# Properties predicted by machine learning for materials that may not exist (not calculations)

According to ML-PBEsol, Ca₂P₆O₁₇ [P2₁, No. 4] has a formation energy of -2.40 eV/atom.
According to ML-r2SCAN, Y₂Ru₂Sn [Immm, No. 71] has a formation energy of -0.49 eV/atom.